The following values are all machine-learning estimates of the named functional's results, rather than calculations or measurements. Some random noise has been added.

If you need the relaxed work of separation (impurity left on the energetically preferred surface) for the Be(0001)/B-ended aluminium diboride-type TaB2(0001) stack with B at an areal density of 6.9 nm^-2 between the layers (remark: this method has passed no lab check, and failed one on pairs that react), surrogate r2SCAN+rVV10 gives about 2.28 J/m2.
When Sn(100) deposited over O at 5.8 atoms per nm² on Mo5Si3(101) (W5Si3 structure) (remark: this method has passed no lab check, and failed one on pairs that react) is treated with surrogate r2SCAN+rVV10, the work of separation is about 1.31 J/m2.
What does surrogate r2SCAN+rVV10 give for the work of separation (relaxed separated slabs minus the joined interface, per unit area, with the impurity on its preferred side) of the Al3Sc(111)/WSi2(001) (molybdenum disilicide structure) interface with Cr at 3.6 atoms per nm² (remark: this method has passed no lab check, and failed one on pairs that react)? 3.1 J/m2.
In this work, the work of separation for a layer of Ru(0001) on a substrate of HfO2(-111) (baddeleyite structure) with 6.9 atoms/nm² of Zr sandwiched between them (remark: this method failed a lab check: a work of adhesion's change between two substrates) at the surrogate r2SCAN+rVV10 level is about 2.01 J/m².
For an interface holding an amount of H equivalent to 1.08 ML between Ag(111) and GeO2(101) (rutile structure) (remark: this method failed a lab check: a work of adhesion's change between two substrates), the relaxed adhesion energy (work per area to split the interface, minimized over which surface keeps the impurity) at the surrogate r2SCAN+rVV10 level of theory is 0.7 J/m².
When LiF(110) (rock salt structure) covered first with F at 9.0 atoms per nm² and then with Rh(111) (remark: not checked against measurements) is treated with surrogate r2SCAN, the work of separation (relaxed, with the impurity staying on whichever surface gives the lower energy) is about 0.8 J/m².
The table lists the surrogate r2SCAN+rVV10 work of separation (relaxed separated slabs minus the joined interface, per unit area, with the impurity on its preferred side) for CuPd(110) on bixbyite-type In2O3(110) with N at 4.1 atoms per nm² where the two meet (remark: this method failed a lab check: a work of adhesion's change between two substrates) as 1.3 J/m2.
The surrogate r2SCAN result for the film-substrate work of separation (including relaxation, with the impurity remaining on the surface where it is more stable) of In(101) in contact with C49-type ZrSi2(001) across an interface containing 12.8 atoms of H per square nanometre (remark: not checked against measurements) is 0.5 J/m².
Q: What is the surrogate r2SCAN film-substrate work of separation (including relaxation, with the impurity remaining on the surface where it is more stable) for an interface holding 9.5e14 N atoms per square centimetre between Nb(110) and BaO-ended BaTiO3(001) (cubic perovskite structure) (remark: not checked against measurements)? A: about 1.0 J/m².
For a film of CuPd(110) on In2O3(110) (bixbyite structure) with 13.8 Cl atoms per square nanometre at the interface (remark: this method failed a lab check: a work of adhesion's change between two substrates), surrogate r2SCAN+rVV10 gives the work of separation (relaxed separated slabs minus the joined interface, per unit area, with the impurity on its preferred side) as about 0.6 J/m².
For a layer of Ir(111) on a substrate of rutile-type RuO2(101) with a sheet density of 1.0e15 Al atoms per cm² sandwiched between them (remark: this method has passed no lab check, and failed one on pairs that react), we find the surrogate r2SCAN+rVV10 relaxed film-substrate work of separation to be 3.89 J/m².
For Ir(111) in contact with KCl(001) (rock salt structure) across an interface containing S at 0.20 monolayer coverage (remark: this method failed a lab check: a work of adhesion's change between two substrates), surrogate r2SCAN+rVV10 gives the interfacial work of separation (both surfaces relaxed, impurity retained by the one that binds it more strongly) as 0.57 J/m2.
Next is the Sn(100)/Co2Si-type Ni2Si(210) boundary decorated with 12.1 B atoms per square nanometre (remark: this method has passed no lab check, and failed one on pairs that react), where surrogate r2SCAN+rVV10 puts the relaxed work of separation at 1.5 J/m2.
For the Au(111)/Mo-ended A15-type Mo3Si(001) interface with 13.3 Mg atoms per square nanometre (remark: this method has passed no lab check, and failed one on pairs that react), the surrogate r2SCAN+rVV10 work of separation (relaxed separated slabs minus the joined interface, per unit area, with the impurity on its preferred side) is about 2.42 J/m².
We consider a film of Cr(110) on Zr-ended 211 MAX-type Zr2SnC(0001) with 3.1 atoms/nm² of H at the interface (remark: this method has passed no lab check, and failed one on pairs that react), for which the surrogate r2SCAN+rVV10 relaxed interfacial work of separation is 3.8 J/m².
With the surrogate r2SCAN+rVV10 functional, the relaxed separation energy per unit area for the Cd(0001)/rock salt-type CaO(110) junction incorporating C at 0.60 monolayer coverage (remark: this method failed a lab check: a work of adhesion's change between two substrates) works out to 0.4 J/m2.
For Sb(0001) on Zr-ended ZrB2(0001) (aluminium diboride structure) with an amount of B equivalent to 1.43 ML trapped beneath the film (remark: this method has passed no lab check, and failed one on pairs that react), surrogate r2SCAN+rVV10 gives the interfacial work of separation as about 1.7 J/m2.
The entry for a layer of Ni(001) on a substrate of PtCoO2(01-12) (delafossite structure) with 12.3 O atoms per square nanometre sandwiched between them (remark: this method has passed no lab check, and failed one on pairs that react) records the surrogate r2SCAN+rVV10 relaxed separation work (lower of the values for leaving the impurity on the film or on the substrate) as 1.5 J/m².
